Surrogate-model predictions for real and hypothetical materials.

[ML-HSE06+D3] Bi2 P4 Sb2 Se4 Sn1 in Pmn21: predicted band gap with spin-orbit coupling = 0.41 eV